formula	theory	Wad (unrelaxed) [J m-2]
monolayer GaTe on IrO2(110)	ML-r²SCAN+rVV10	0.65
1L GaSe supported on NiTe₂	ML-r²SCAN+rVV10	0.26
1L PtSe₂ supported on IrTe₂	ML-r²SCAN+rVV10	0.38
1L PtS₂ supported on Sn(100)	ML-r²SCAN+rVV10	0.49